Estimates for ideal, clean interfaces

ML-estimated r2SCAN+rVV10 predicts that an Au(100)/Ni3Sn4(001) stack has an ideal work of separation of 2.3 J/m^2.
ML-estimated r2SCAN+rVV10 gives an Yb(110)/Hf3Ge2(100) stack an ideal work of separation of 2.1 J/m^2.
ML-estimated r2SCAN+rVV10 gives an YSi(010)/Hf2Te(001) stack an ideal work of separation of 1.33 J/m^2.
ML-estimated r2SCAN+rVV10 gives a CsF(100)/SrSnO3(010) stack an ideal work of separation of 1.48 J/m^2.
ML-estimated r2SCAN+rVV10 predicts that a bcc W(110)/RbCaF3(100) stack (remark: this method failed a lab check: work of separation) has an ideal work of separation of 0.59 J/m^2.
ML-estimated r2SCAN+rVV10 predicts that a LaMg2(100)/ScRh3(100) stack has an ideal work of separation of 3.85 J/m^2.
ML-estimated r2SCAN+rVV10 gives a ThNi2(10-11)/YGe(001) stack an ideal work of separation of 2.34 J/m^2.
ML-estimated r2SCAN+rVV10 predicts that a LaRh(001)/YB6(110) stack has an ideal work of separation of 3.71 J/m^2.
ML-estimated r2SCAN+rVV10 predicts that a Ba2Bi2O5(10-1)/Y2Si2O7(110) stack has an ideal work of separation of 0.86 J/m^2.
ML-estimated r2SCAN+rVV10 gives a RuO2(110)/SmRh(100) stack an ideal work of separation of 4.53 J/m^2.
ML-estimated r2SCAN+rVV10 gives a NiB(110)/CaSnF6(11-20) stack (remark: this method failed a lab check: work of separation) an ideal work of separation of 0.81 J/m^2.
ML-estimated r2SCAN+rVV10 gives Pm-3m FeNi3(100) on P6222 TaGe2(10-10) an ideal work of separation of 3.92 J/m^2.
ML-estimated r2SCAN+rVV10 gives a NbO(100)/BaO(100) stack (remark: this method failed a lab check: work of separation) an ideal work of separation of 1.5 J/m^2.
ML-estimated r2SCAN+rVV10 gives a HoTl(100)/ZrN(100) stack an ideal work of separation of 2.25 J/m^2.
ML-estimated r2SCAN+rVV10 gives a Th3N4(01-15)/CoF2(100) stack an ideal work of separation of 1.88 J/m^2.
ML-estimated r2SCAN+rVV10 predicts that a TiSe(10-10)/Pt3Ge(101) stack has an ideal work of separation of 2.07 J/m^2.
ML-estimated r2SCAN+rVV10 predicts that a NbRh3(110)/KF(100) stack (remark: this method failed a lab check: work of separation) has an ideal work of separation of 0.87 J/m^2.
ML-estimated r2SCAN+rVV10 gives an OsSb2(010)/CuSbS2(001) stack an ideal work of separation of 0.84 J/m^2.
ML-estimated r2SCAN+rVV10 predicts that a TmIn3(100)/TaB2(10-12) stack has an ideal work of separation of 3.14 J/m^2.
ML-estimated r2SCAN+rVV10 predicts that a Hf3Te2(001)/Ta2Ni(110) stack has an ideal work of separation of 1.89 J/m^2.
ML-estimated r2SCAN+rVV10 gives a LuPd(100)/TmAu(100) stack an ideal work of separation of 3.67 J/m^2.
ML-estimated r2SCAN+rVV10 gives an YGe(001)/AgBr(110) stack (remark: this method failed a lab check: work of separation) an ideal work of separation of 1.5 J/m^2.
ML-estimated r2SCAN+rVV10 gives a TiGe2(010)/Ni(111) stack an ideal work of separation of 3.24 J/m^2.
ML-estimated r2SCAN+rVV10 gives a Cu3Al(001)/Pt(110) stack an ideal work of separation of 4.19 J/m^2.